Surrogate-model predictions

Mg(0001) (P6_3/mmc)/Cu2SnTe3(010) (Imm2) by ML-predicted r2SCAN+rVV10 -> ideal work of separation (W_sep) 0.81 J m⁻²